According to ML-r2SCAN with hybrid band edges, the 4H-SiC–a-Y<sub>0.9</sub>Ga<sub>0.1</sub>O<sub>1.5</sub> interface (remark: a learned potential made the glass; this method failed a lab check) has a conduction-edge offset (Y<sub>0.9</sub>Ga<sub>0.1</sub>O<sub>1.5</sub> relative to 4H-SiC) of -0.1 eV.
At the ML-r2SCAN with hybrid band edges level, the GaN–a-Hf<sub>0.8</sub>Al<sub>0.2</sub>O<sub>1.9</sub> interface (remark: a learned potential made the glass; this method failed a lab check) shows a conduction-edge offset (Hf<sub>0.8</sub>Al<sub>0.2</sub>O<sub>1.9</sub> relative to GaN) of 2.0 eV.
According to ML-r2SCAN with hybrid band edges, the GaN–a-TmZrO<sub>3</sub> interface (remark: a learned potential made the glass; this method failed a lab check; 4f levels left out) has a conduction-edge offset (TmZrO<sub>3</sub> relative to GaN) of 1.4 eV.
At the ML-r2SCAN with hybrid band edges level, amorphous Si0.7La0.3O1.35N0.34 on InGaAs2 (remark: a learned potential made the glass; this method failed a lab check) shows a conduction-edge offset (Si<sub>0.7</sub>La<sub>0.3</sub>O<sub>1.35</sub>N<sub>0.34</sub> relative to InGaAs<sub>2</sub>) of 3.5 eV.
According to ML-r2SCAN with hybrid band edges, the GaN–a-Si<sub>0.6</sub>Sr<sub>0.4</sub>O<sub>1.6</sub> interface (remark: a learned potential made the glass; this method failed a lab check) has a conduction-edge offset (Si<sub>0.6</sub>Sr<sub>0.4</sub>O<sub>1.6</sub> relative to GaN) of 2.9 eV.
According to ML-r2SCAN with hybrid band edges, the InGaAs<sub>2</sub>–a-PtO<sub>2</sub> interface (remark: a learned potential made the glass; this method failed a lab check) has a conduction-edge offset (PtO<sub>2</sub> relative to InGaAs<sub>2</sub>) of 1.7 eV.
According to ML-r2SCAN with hybrid band edges, the WSe<sub>2</sub> monolayer–a-Al<sub>0.7</sub>Ca<sub>0.3</sub>O<sub>1.35</sub> interface (remark: a learned potential made the glass; this method failed a lab check) has a conduction-edge offset (Al<sub>0.7</sub>Ca<sub>0.3</sub>O<sub>1.35</sub> relative to WSe<sub>2</sub>) of 2.2 eV.
According to ML-r2SCAN with hybrid band edges, the Si–a-Lu<sub>0.7</sub>Zr<sub>0.3</sub>O<sub>1.65</sub> interface (remark: a learned potential made the glass; this method failed a lab check) has a conduction-edge offset (Lu<sub>0.7</sub>Zr<sub>0.3</sub>O<sub>1.65</sub> relative to Si) of 1.7 eV.
At the ML-r2SCAN with hybrid band edges level, the GaN–a-Pr<sub>0.6</sub>Si<sub>0.4</sub>N<sub>1.13</sub> interface (remark: a learned potential made the glass; this method failed a lab check; 4f levels left out) shows a conduction-edge offset (Pr<sub>0.6</sub>Si<sub>0.4</sub>N<sub>1.13</sub> relative to GaN) of 0.7 eV.
According to ML-r2SCAN with hybrid band edges, the WSe<sub>2</sub> monolayer–a-Ta<sub>0.9</sub>P<sub>0.1</sub>O<sub>2.14</sub>N<sub>0.24</sub> interface (remark: a learned potential made the glass; this method failed a lab check) has a conduction-edge offset (Ta<sub>0.9</sub>P<sub>0.1</sub>O<sub>2.14</sub>N<sub>0.24</sub> relative to WSe<sub>2</sub>) of 0.1 eV.
At the ML-r2SCAN with hybrid band edges level, the GaN–a-Al<sub>0.5</sub>Ho<sub>0.5</sub>O<sub>0.91</sub>N<sub>0.39</sub> interface (remark: a learned potential made the glass; this method failed a lab check; 4f levels left out) shows a conduction-edge offset (Al<sub>0.5</sub>Ho<sub>0.5</sub>O<sub>0.91</sub>N<sub>0.39</sub> relative to GaN) of 1.4 eV.
At the ML-r2SCAN with hybrid band edges level, the Si<sub>3</sub>Ge–a-Nb<sub>0.7</sub>Si<sub>0.3</sub>O<sub>1.71</sub>N<sub>0.43</sub> interface (remark: a learned potential made the glass; this method failed a lab check) shows a conduction-edge offset (Nb<sub>0.7</sub>Si<sub>0.3</sub>O<sub>1.71</sub>N<sub>0.43</sub> relative to Si<sub>3</sub>Ge) of 0.4 eV.
At the ML-r2SCAN with hybrid band edges level, the InAs–a-Ta<sub>0.8</sub>Nb<sub>0.2</sub>O<sub>2.5</sub> interface (remark: a learned potential made the glass; this method failed a lab check) shows a conduction-edge offset (Ta<sub>0.8</sub>Nb<sub>0.2</sub>O<sub>2.5</sub> relative to InAs) of 2.4 eV.
According to ML-r2SCAN with hybrid band edges, the WS<sub>2</sub> monolayer–a-Hf<sub>0.9</sub>Sc<sub>0.1</sub>O<sub>1.95</sub> interface (remark: a learned potential made the glass; this method failed a lab check) has a conduction-edge offset (Hf<sub>0.9</sub>Sc<sub>0.1</sub>O<sub>1.95</sub> relative to WS<sub>2</sub>) of 2.0 eV.
At the ML-r2SCAN with hybrid band edges level, amorphous Y0.6Lu0.4O1.5 on GaN (remark: a learned potential made the glass; this method failed a lab check) shows a conduction-edge offset (Y<sub>0.6</sub>Lu<sub>0.4</sub>O<sub>1.5</sub> relative to GaN) of 1.3 eV.
According to ML-r2SCAN with hybrid band edges, the 4H-SiC–a-In<sub>0.7</sub>Lu<sub>0.3</sub>O<sub>0.91</sub>N<sub>0.39</sub> interface (remark: a learned potential made the glass; this method failed a lab check) has a conduction-edge offset (In<sub>0.7</sub>Lu<sub>0.3</sub>O<sub>0.91</sub>N<sub>0.39</sub> relative to 4H-SiC) of -1.8 eV.
According to ML-r2SCAN with hybrid band edges, the GaSb–a-Ga<sub>0.7</sub>La<sub>0.3</sub>O<sub>1.29</sub>N<sub>0.14</sub> interface (remark: a learned potential made the glass; this method failed a lab check) has a conduction-edge offset (Ga<sub>0.7</sub>La<sub>0.3</sub>O<sub>1.29</sub>N<sub>0.14</sub> relative to GaSb) of 1.0 eV.
According to ML-r2SCAN with hybrid band edges, amorphous Sr0.7Y0.3O1.15 on GaN (remark: a learned potential made the glass; this method failed a lab check) has a conduction-edge offset (Sr<sub>0.7</sub>Y<sub>0.3</sub>O<sub>1.15</sub> relative to GaN) of 1.2 eV.
At the ML-r2SCAN with hybrid band edges level, the 3C-SiC–a-Ba<sub>0.8</sub>Al<sub>0.2</sub>O<sub>0.8</sub>N<sub>0.2</sub> interface (remark: a learned potential made the glass; this method failed a lab check) shows a conduction-edge offset (Ba<sub>0.8</sub>Al<sub>0.2</sub>O<sub>0.8</sub>N<sub>0.2</sub> relative to 3C-SiC) of 0.9 eV.
According to ML-r2SCAN with hybrid band edges, the GaN–a-Al<sub>0.9</sub>Ta<sub>0.1</sub>O<sub>1.16</sub>N<sub>0.29</sub> interface (remark: a learned potential made the glass; this method failed a lab check) has a conduction-edge offset (Al<sub>0.9</sub>Ta<sub>0.1</sub>O<sub>1.16</sub>N<sub>0.29</sub> relative to GaN) of 2.1 eV.
At the ML-r2SCAN with hybrid band edges level, the GaN–a-Mg<sub>0.7</sub>Ti<sub>0.3</sub>O<sub>1.3</sub> interface (remark: a learned potential made the glass; this method failed a lab check) shows a conduction-edge offset (Mg<sub>0.7</sub>Ti<sub>0.3</sub>O<sub>1.3</sub> relative to GaN) of 1.2 eV.
According to ML-r2SCAN with hybrid band edges, the GaN–a-Pr<sub>0.9</sub>Si<sub>0.1</sub>O<sub>1.13</sub>N<sub>0.28</sub> interface (remark: a learned potential made the glass; this method failed a lab check; 4f levels left out) has a conduction-edge offset (Pr<sub>0.9</sub>Si<sub>0.1</sub>O<sub>1.13</sub>N<sub>0.28</sub> relative to GaN) of 1.1 eV.
At the ML-r2SCAN with hybrid band edges level, the Si–a-Hf<sub>0.9</sub>Si<sub>0.1</sub>O<sub>1.45</sub>N<sub>0.36</sub> interface (remark: a learned potential made the glass; this method failed a lab check) shows a conduction-edge offset (Hf<sub>0.9</sub>Si<sub>0.1</sub>O<sub>1.45</sub>N<sub>0.36</sub> relative to Si) of 1.3 eV.
According to ML-r2SCAN with hybrid band edges, amorphous Pr1O1.29N0.14 on GaN (remark: a learned potential made the glass; this method failed a lab check; 4f levels left out) has a conduction-edge offset (Pr<sub>1</sub>O<sub>1.29</sub>N<sub>0.14</sub> relative to GaN) of 1.0 eV.
According to ML-r2SCAN with hybrid band edges, amorphous Nb0.8P0.2O2.5 on GaN (remark: a learned potential made the glass; this method failed a lab check) has a conduction-edge offset (Nb<sub>0.8</sub>P<sub>0.2</sub>O<sub>2.5</sub> relative to GaN) of 1.0 eV.
At the ML-r2SCAN with hybrid band edges level, the 4H-SiC–a-AlPS<sub>4</sub> interface (remark: a learned potential made the glass; this method failed a lab check) shows a conduction-edge offset (AlPS<sub>4</sub> relative to 4H-SiC) of 1.6 eV.
According to ML-r2SCAN with hybrid band edges, amorphous Y0.8Er0.2O1.5 on GaN (remark: a learned potential made the glass; this method failed a lab check; 4f levels left out) has a conduction-edge offset (Y<sub>0.8</sub>Er<sub>0.2</sub>O<sub>1.5</sub> relative to GaN) of 1.3 eV.
According to ML-r2SCAN with hybrid band edges, the WSe<sub>2</sub> monolayer–a-Si<sub>0.9</sub>Tm<sub>0.1</sub>O<sub>1.95</sub> interface (remark: a learned potential made the glass; this method failed a lab check; 4f levels left out) has a conduction-edge offset (Si<sub>0.9</sub>Tm<sub>0.1</sub>O<sub>1.95</sub> relative to WSe<sub>2</sub>) of 2.1 eV.
At the ML-r2SCAN with hybrid band edges level, the Ge–a-P<sub>0.6</sub>Pr<sub>0.4</sub>O<sub>2.1</sub> interface (remark: a learned potential made the glass; this method failed a lab check; 4f levels left out) shows a conduction-edge offset (P<sub>0.6</sub>Pr<sub>0.4</sub>O<sub>2.1</sub> relative to Ge) of 4.1 eV.
At the ML-r2SCAN with hybrid band edges level, the InAlAs<sub>2</sub>–a-Si<sub>0.8</sub>Sc<sub>0.2</sub>O<sub>1.63</sub>N<sub>0.18</sub> interface (remark: a learned potential made the glass; this method failed a lab check) shows a conduction-edge offset (Si<sub>0.8</sub>Sc<sub>0.2</sub>O<sub>1.63</sub>N<sub>0.18</sub> relative to InAlAs<sub>2</sub>) of 3.0 eV.
At the ML-r2SCAN with hybrid band edges level, amorphous Ho1O0.91N0.39 on monolayer MoS2 (remark: a learned potential made the glass; this method failed a lab check; 4f levels left out) shows a conduction-edge offset (Ho<sub>1</sub>O<sub>0.91</sub>N<sub>0.39</sub> relative to MoS<sub>2</sub>) of 2.5 eV.
According to ML-r2SCAN with hybrid band edges, amorphous Hf0.8Ta0.2O2.1 on InGaAs2 (remark: a learned potential made the glass; this method failed a lab check) has a conduction-edge offset (Hf<sub>0.8</sub>Ta<sub>0.2</sub>O<sub>2.1</sub> relative to InGaAs<sub>2</sub>) of 2.7 eV.